Rough figures, taken from calculations and perturbed at random.

In this work, the electron barrier from the lower sheet into the upper for Mo0.5W0.5S2 on HfS2 at the approximate r2SCAN+rVV10 with HSE06 band edges level is about 0.7 eV.
Going by approximate HSE06, the metastable transition level below conduction band (0/-1) for a vacancy–B defect pair (v_N–B_Si) in beta-trisilicon tetranitride should be 1.1 eV.
Approximate r2SCAN puts the segregation energy (from the interior of Si0.75Ge0.25) for Tl_Ge or Tl_Si at the Si₀.₇₅Ge₀.₂₅/Si(110) interface (1.19×10¹⁴ atoms/cm²) (remark: the alloy is an ordered stand-in) at about 0.09 eV.
Entry for PtS2 on PtSeTe (remark: this method failed a lab check: barrier for holes): approximate r2SCAN+rVV10 with HSE06 band edges hole barrier from the lower sheet into the upper = 2.29 eV.
